According to ML-HSE06 with spin–orbit coupling, In0.9375Ga0.0625As0.125P0.875/In0.5625Ga0.4375As on InP(001) (remark: this method failed a lab check) has a band offset CBM(In₀.₅₆₂₅Ga₀.₄₃₇₅As) − CBM(In₀.₉₃₇₅Ga₀.₀₆₂₅As₀.₁₂₅P₀.₈₇₅) of -0.27 eV.